Machine-learning estimates, not calculations

Calculations on Br migration by the vacancy mechanism in TiO2 (space group P42/mnm) (rutile, on O's site, paired with a vacancy of O, charge +3) with ML-estimated r2SCAN yield a diffusion barrier of 1.78 eV. Calculations on the interstitial Si atom [+2] in bixbyite Y2O3 with ML-predicted r2SCAN yield a migration barrier of 2.01 eV. With estimated r2SCAN, we obtain for Nb interstitial in the 0 charge state in C (space group Fd-3m) (diamond-cubic) an activation energy for migration of 2.71 eV. Calculations on vacancy-assisted P on W sites (with V_W) in W (space group Im-3m) (bcc) with estimated r2SCAN yield a migration barrier of 1.93 eV. Calculations on Ni migration by the interstitial mechanism in ZnSe (space group F-43m) (zinc-blende, charge +2) with ML-r2SCAN yield a migration energy of 0.54 eV. With ML-r2SCAN, we obtain for diffusing As interstitials, q = +1 in β-Ga2O3 an activation energy for migration of 0.55 eV. Calculations on vacancy-mediated Nb_Al (V_Al partner) in the -1 charge state in AlAs (space group F-43m) (zinc-blende) with ML-r2SCAN yield a migration enthalpy of 2.03 eV. Calculations on diffusing In interstitials in charge state +1 in SiC (space group P63mc) (4H) with ML-estimated r2SCAN yield a migration barrier of 2.38 eV.